Li2BaAu3 (Cmcm), (001) surface by ML-RPBE -> adsorption energy of O by RPBE -0.70 eV
UHf3C4 (I4/mmm), (100) surface by ML-r²SCAN -> adsorption energy of Cl by r2SCAN -1.98 eV
Pd2Au5In (Pbam), (101)-oriented surface by ML-r²SCAN -> adsorption energy of H by r2SCAN -0.18 eV
Sr7LaInBi5 (I-4), (100)-oriented surface by ML-r²SCAN -> adsorption energy of O by r2SCAN -2.19 eV